Estimated by a model fitted to DFT

Formula & Functional & Remark & Work of separation [J/m²] \\
\hline
Na (100) (Im-3m)/BiCuS$_{2}$ (001) (Pnma) interface & surrogate r2SCAN+rVV10 & this method failed a lab check: work of separation & 1.06 \\
TiAl (110) (P4/mmm)/Co (100) (Fm-3m) interface & surrogate r2SCAN+rVV10 & - & 4.49 \\
YSe (100) (Fm-3m)/CaCl$_{2}$ (010) (Pnnm) interface & surrogate r2SCAN+rVV10 & this method failed a lab check: work of separation & 0.65 \\
Pa (110) (I4/mmm)/ZnO (0001)A (P6$_{3}$mc) interface & surrogate r2SCAN+rVV10 & this method failed a lab check: work of separation & 4.12 \\
P3121 Se(10-10) on Pm-3m K3AuO(110) & surrogate r2SCAN+rVV10 & - & 0.49 \\
YMg (110) (Pm-3m)/LaCuO$_{2}$ (11-20) (R-3m) interface & surrogate r2SCAN+rVV10 & this method failed a lab check: work of separation & 1.47 \\
R-3m B6O(01-12) on R-3c TeO3(01-12) & surrogate r2SCAN+rVV10 & - & 5.8 \\
WN (10-10) (P-6m2)/TaB$_{2}$ (10-12) (P6/mmm) interface & surrogate r2SCAN+rVV10 & - & 2.34 \\
Ra (110) (Im-3m)/PdSi (101) (Pnma) interface & surrogate r2SCAN+rVV10 & - & 1.8 \\
Ca (111) (Fm-3m)/LaZn (110) (Pm-3m) interface & surrogate r2SCAN+rVV10 & - & 1.26 \\
BeSe (110) (F-43m)/Fe$_{2}$O$_{3}$ (01-12) (R-3c) interface & surrogate r2SCAN+rVV10 & - & 1.3 \\
LaRu$_{2}$ (111) (Fd-3m)/Cu$_{3}$Sn (100) (Pmmn) interface & surrogate r2SCAN+rVV10 & - & 2.34 \\
Ir$_{4}$Si$_{5}$ (001) (P2$_{1}$/m)/Na$_{2}$PtO$_{2}$ (011) (Immm) interface & surrogate r2SCAN+rVV10 & this method failed a lab check: work of separation & 1.34 \\
Sb (0001)/BaSO$_{4}$ (100) (baryte structure) interface & surrogate r2SCAN+rVV10 & this method failed a lab check: a work of adhesion's change between two substrates & 0.28 \\
AuSn (10-11) (P6$_{3}$/mmc)/SrMg$_{2}$N$_{2}$ (0001) (P-3m1) interface & surrogate r2SCAN+rVV10 & this method failed a lab check: work of separation & 1.22 \\
Pbcn W2C(101) on Pm-3m TiRu(100) & surrogate r2SCAN+rVV10 & - & 5.69 \\
Ni (111)/HfSi$_{2}$ (101) (C49 structure) interface & surrogate r2SCAN+rVV10 & this method has passed no lab check, and failed one on pairs that react & 4.06 \\
ZrNi$_{3}$ (10-10) (P6$_{3}$/mmc)/Nb$_{2}$C (100) (Pnma) interface & surrogate r2SCAN+rVV10 & - & 3.75 \\
YGe$_{3}$ (001) (Cmcm)/Tc (0001) (P6$_{3}$/mmc) interface & surrogate r2SCAN+rVV10 & - & 3.2 \\
TaSb$_{2}$ (001) (C2/m)/NiSi (111) (Pnma) interface & surrogate r2SCAN+rVV10 & - & 3.16 \\
Nb$_{3}$Au (110) (Pm-3n)/NbB (001) (Cmcm) interface & surrogate r2SCAN+rVV10 & - & 4.79 \\
Zr$_{3}$Te (110) (I-4)/SiSe$_{2}$ (110) (Ibam) interface & surrogate r2SCAN+rVV10 & this method failed a lab check: work of separation & 2.51 \\
P-3m1 MgBe2N2(0001) on Pnna BiTaO4(100) & surrogate r2SCAN+rVV10 & - & 1.26 \\
MoSi$_{2}$ (110) (I4/mmm)/CeO$_{2}$ (111) (Fm-3m) interface & surrogate r2SCAN+rVV10 & this method failed a lab check: work of separation & 1.62 \\